- Ca₃MgZn₈ in R3m, #160: ML-HSE06 estimated band gap 0.00 eV
- AlIr₂O₆ in Pbcn, #60: ML-HSE06 estimated band gap 0.16 eV
- Cs₂CaEuSb₂ in P4̄m2, #115: ML-HSE06 with spin-orbit coupling estimated band gap 1.85 eV
- ScS2 in C2/m: ML-HSE06 estimated band gap 1.86 eV
- CsHB₂P₂O₉ in Fd3̄, #203: ML-HSE06 estimated band gap 7.85 eV
- K₄HgBi₂ in R3̄m, #166: ML-HSE06 estimated band gap 0.92 eV
- Cu₆Tc₅O₁₆ in C2, #5: ML-HSE06 estimated band gap 1.49 eV
- CoBi₂F₉ in P3̄m1, #164: ML-HSE06 estimated band gap 2.93 eV
- CaMnCl₄ in P2/c, #13: ML-HSE06 estimated band gap 5.56 eV
- TlCaF3 in Pm-3m: ML-HSE06 estimated band gap 5.57 eV
- Sr₂La₄Cu₃Ag₃S₁₂ in P1, #1: ML-HSE06 estimated band gap 1.74 eV
- V₂RhS₆ in C2/m, #12: ML-HSE06 estimated band gap 0.00 eV